Approximate values from a learned model for known or invented materials

Nd2Sn2O7 (Fd-3m), at 300 K by ML-r²SCAN -> isotope-pure lattice thermal conductivity (LTC) 5.8 W/m·K